At the ML-r2SCAN with HSE06 band edges level, MoRh3 on AlSb(001) (remark: this method failed a lab check) shows an electron barrier of 1.10 eV.
According to ML-r2SCAN with HSE06 band edges, a Hf₂Pd/CdTe(110) stack (remark: this method failed a lab check) has an electron barrier of -0.08 eV.